amorphous 45Ta2O5·35.1Ga2O3·19.8HfO2; ML-r²SCAN+rVV10 (remark: a learned potential made the glass); formation energy -2.76 eV/atom
Pd4La3Si4 in Immm, orthorhombic; ML-DFT (r2SCAN); Drude plasma frequency 3.49 eV
InNbW in I4mm, tetragonal; ML-DFT (r2SCAN); ΔH_f 0.07 eV/atom
Pd6Cu9TiTa14 in P4/nmm, tetragonal; ML-DFT (r2SCAN); B_0 197 GPa
La4C7 in P2_1/c, monoclinic; ML-DFT (r2SCAN); ΔH_f -0.33 eV/atom
Ru(0001) on Bi2O3(−101) (bismite structure); ML-r²SCAN+rVV10 with HSE06 band edges; E_c − E_F at the interface 1.43 eV
I-42d ZnSnAs2(100) on Pnma SrHfO3(010); ML-r²SCAN+rVV10 with HSE06 band edges; band offset VBM(ZnSnAs2) − VBM(SrHfO3) 2.96 eV
CaNiC2O6 in R-3, rhombohedral; ML-r²SCAN+U; conduction-band effective mass 6.9 m_0
orthorhombic CuSrO2, (302) face, from the bulk band edges; ML-hybrid DFT (HSE06); ionization energy 4.82 eV
NiCa2N2 in R-3c, rhombohedral; ML-r²SCAN and HSE06; static dielectric constant 13.0
Mg3Bi on amorphous Al2O3; ML-DFT (r2SCAN) (remark: a learned potential made the glass; this method failed a lab check); EWF 3.34 eV
GaSc3O6 in R3, rhombohedral; ML-DFT (r2SCAN); static dielectric constant 18.1
NdMnO5As in P-1, triclinic, (100) face, from the bulk band edges; ML-r²SCAN+U (remark: 4f levels left out); ionization energy 5.30 eV
junction between ZnCdSe (Zn content 12.5%) and CdSTe (Te content 12.5%), strained to Zn0.25Cd0.75Se (001); ML-HSE06 with spin–orbit coupling (remark: this method failed a lab check); band offset VBM(Zn0.125Cd0.875Se) − VBM(CdS0.875Te0.125) 0.12 eV
junction between In0.1875Ga0.8125As0.6875P0.3125 and Al0.875Ga0.125As0.625Sb0.375, strained to GaSb (001); ML-HSE06 with spin–orbit coupling (remark: this method failed a lab check); band offset CBM(Al0.875Ga0.125As0.625Sb0.375) − CBM(In0.1875Ga0.8125As0.6875P0.3125) 0.75 eV
amorphous W87P13 alloy; ML-DFT (r2SCAN) (remark: a learned potential made the glass); mass density ρ_m 16.65 g cm⁻³
CdBeMgSe3 in P-1, triclinic, neutral cadmium vacancy (V_Cd), Cd-rich; ML-r²SCAN+rVV10; energy of formation 3.58 eV
YAm3K2Cl8 in P-1, triclinic; ML-DFT (r2SCAN); B_0 21.3 GPa
Sn3InAg4Ca2 in P-4m2, tetragonal; ML-DFT (r2SCAN); B_0 60 GPa
zinc silicon diphosphide in I-42d, tetragonal, silicon–zinc anti-site defect pair, charge: 0; ML-DFT (r2SCAN); close anti-site pair energy 1.24 eV
Ru2ZnBa3O9 in Cmcm, orthorhombic; ML-r²SCAN+U; B_0 123 GPa
Zn2SnGeP4 in I-4; ML-DFT (r2SCAN); static dielectric constant 12.5
AsVCl6 in P-31m; ML-r²SCAN+rVV10; hole eff. mass 5.8 m_0
MgSb2O6(001)/Sc2O2S(0001) heterointerface; ML-r²SCAN+rVV10 with HSE06 band edges; band offset VBM(MgSb2O6) − VBM(Sc2O2S) -1.69 eV
MgMnSe3 in Cm, monoclinic; ML-r²SCAN+rVV10; modulus of rigidity 18.7 GPa
monolayer TiS3 in contact with As(0001); ML-r²SCAN+rVV10 with HSE06 band edges (remark: this method failed a lab check); E_c − E_F at the interface 0.28 eV
amorphous 51TiO2·43GeO2·6HfO2; ML-r²SCAN with HSE06's shift (remark: a learned potential made the glass; this method failed a lab check); estimated Tauc band gap 4.36 eV
a-Ge0.7Al0.3O1.13N0.48/GaN; ML-r²SCAN with hybrid band edges (remark: a learned potential made the glass; this method failed a lab check); CBO (barrier for electrons) 1.12 eV
NbGa3(101) grown on RbTmO2(0001); ML-r²SCAN+rVV10 (remark: this method failed a lab check); work of interfacial separation 0.41 J/m2
amorphous 36.1Al2O3·27.9La2O3·27.9SiO2·8.2TiO2; ML-hybrid DFT (HSE06) (remark: a learned potential made the glass); estimated E_g including tail states 5.10 eV
amorphous Cu90Zr10 oxynitride with 28% N; ML-r²SCAN with HSE06's shift (remark: a learned potential made the glass; this method failed a lab check); estimated Tauc band gap 2.71 eV
Ta2Sr5N7 in P-1, triclinic, tellurium-for-nitrogen substitution (Te_N); ML-hybrid DFT (HSE06) (remark: further charges may be stable); E(+/0) - E_VBM 1.65 eV